crystal & symmetry & method & result \\
\hline
Pd2AsTe & P21/c & ML-r2SCAN & daylight transmission at 10 nm thickness 27.2 % \\
BaAl5VNi3P2 & C2/m & ML-r2SCAN & ρ × λ (worst axis) 101 ×10⁻¹⁶ Ω m² \\